rhombohedral sodium hydrogen difluoride (NaHF2) (R-3m, rhombohedral) was studied in ML-r²SCAN, where its AU equals 2.2.
Within ML-r²SCAN+rVV10, orthorhombic LaYAsSe4 (Amm2, orthorhombic) is found to have an AU of 0.9.